ML estimates for possibly hypothetical materials

When a ScNi2(111) contact to trigonal La2O3(01-11), lattice match 2 is calculated with ML-r²SCAN+rVV10 with HSE06 band edges (remark: this method failed a lab check), the n-type barrier height is 1.28 eV.
We ran ML-r²SCAN+rVV10 with HSE06 band edges on a Ta2C(0001) contact to ScAlN2(010) [wurtzite (10-10)] (remark: this method failed a lab check) and found that its n-type barrier height is 1.58 eV.